1. La4Si2O7S3 (P-421m): ML-r2SCAN hole effective mass m_h* 2.65 m₀
2. KHf₇H₈IrSe₇Cl₁₃ (No. 2): ML-r2SCAN+rVV10 hole effective mass m_h* 4.8 m₀
3. EuBi₂S₄ (No. 62): ML-r2SCAN hole effective mass m_h* 25.2 m₀
4. NiTi(ScO₃)₂ (No. 148): ML-r2SCAN+U hole effective mass m_h* 3.9 m₀
5. C₃O₇NSe (No. 19): ML-r2SCAN+rVV10 hole effective mass m_h* 5.9 m₀
6. Na₃PaGe₂Se₂S₄ (No. 4): ML-r2SCAN+rVV10 hole effective mass m_h* 1.30 m₀
7. KMgZrF7 (Cmm2): ML-r2SCAN hole effective mass m_h* 19.2 m₀
8. Ba₈Na₁₄Ca₇Cd₇Sb₁₅P₄ (No. 8): ML-r2SCAN+rVV10 hole effective mass m_h* 0.92 m₀
9. MnAuF₅ (No. 15): ML-r2SCAN+U hole effective mass m_h* 1.99 m₀
10. Ba₂Li₂LaScTe₆ (No. 81): ML-r2SCAN+rVV10 hole effective mass m_h* 0.63 m₀
11. orthorhombic perovskite KCaF₃: ML-r2SCAN hole effective mass m_h* 14.9 m₀
12. RbSbCl4F2 (R-3m): ML-r2SCAN+rVV10 hole effective mass m_h* 4.0 m₀
13. KRbGa₂Cl₈ (No. 100): ML-r2SCAN+rVV10 hole effective mass m_h* 5.9 m₀
14. K₃Ac₃NpS₈ (No. 166): ML-r2SCAN+rVV10 hole effective mass m_h* 8.5 m₀
15. Cs₄Zn₃F₁₀ (No. 64): ML-r2SCAN hole effective mass m_h* 14.3 m₀
16. Sr₆PN₂F₃ (No. 12): ML-r2SCAN hole effective mass m_h* 7.0 m₀
17. K₃LiMnMoBr₁₀ (No. 2): ML-r2SCAN+U+rVV10 hole effective mass m_h* 3.3 m₀
18. CrTiCl₆ (No. 15): ML-r2SCAN+U+rVV10 hole effective mass m_h* 10.2 m₀
19. CoMnIn2O6 (R3): ML-r2SCAN+U hole effective mass m_h* 2.89 m₀
20. SnAg₂I₈ (No. 12): ML-r2SCAN+rVV10 hole effective mass m_h* 1.22 m₀
21. La₃NiAlO₇ (No. 173): ML-r2SCAN hole effective mass m_h* 8.1 m₀
22. Li₃AlH₆ (No. 65): ML-r2SCAN hole effective mass m_h* 0.99 m₀
23. Pa(BaO₄)₂Cl (No. 164): ML-r2SCAN hole effective mass m_h* 3.12 m₀
24. K₂AgAlSb₂ (No. 72): ML-r2SCAN+rVV10 hole effective mass m_h* 0.46 m₀